Estimated by a model fitted to DFT

[estimated r2SCAN+rVV10] I4/mmm OsAl2(001) on Pnma Ca2Si(100): separation work = 1.26 J/m^2
[estimated r2SCAN+rVV10] Im-3m Cr(110) on Pca21 HfO2(210) (remark: this method failed a lab check: work of separation): separation work = 1.88 J/m^2
[estimated r2SCAN+rVV10] cubic LuRh2(111) with a hexagonal Cd(0001) overlayer: separation work = 2.87 J/m^2
[estimated r2SCAN+rVV10] tetragonal K2MgH4(001) with a rhombohedral Al4C3(0001) overlayer: separation work = 0.43 J/m^2
[estimated r2SCAN+rVV10] cubic BaZrO3(100) with a rhombohedral MoB2(10-14) overlayer (remark: this method failed a lab check: work of separation): separation work = 1.58 J/m^2
[estimated r2SCAN+rVV10] trigonal Ti2O(01-11) with a tetragonal NbPd3(112) overlayer: separation work = 3.56 J/m^2
[estimated r2SCAN+rVV10] cubic Au(100) with a cubic YNi2(111) overlayer: separation work = 3.31 J/m^2
[estimated r2SCAN+rVV10] cubic Si(100) with a tetragonal Ga2AsP(112) [zincblende (110)] overlayer: separation work = 1.7 J/m^2
[estimated r2SCAN+rVV10] V(110) on MoSi2(101) (molybdenum disilicide structure) (remark: this method has passed no lab check, and failed one on pairs that react): ideal work of separation (W_sep) = 4.59 J/m^2
[estimated r2SCAN+rVV10] orthorhombic YGe(001) with a hexagonal LaGa2(0001) overlayer: separation work = 1.93 J/m^2
[estimated r2SCAN+rVV10] orthorhombic Bi2Al4O9(010) with a monoclinic LaTaO4(100) overlayer: separation work = 0.83 J/m^2
[estimated r2SCAN+rVV10] cubic LaSe(100) with a tetragonal Zr9S2(001) overlayer: separation work = 1.6 J/m^2